Surrogate-model predictions for real and hypothetical materials (not calculations)

| Compound | Symmetry | Method | T_lum (film thickness 10 nm) [%] |
|---|---|---|---|
| Ta-Rh-Zr compound TaRhZr | #139 | ML-r²SCAN | 19.0 |
| titanium platinum telluride (Ti6PtTe2) | #189 | ML-r²SCAN | 22.3 |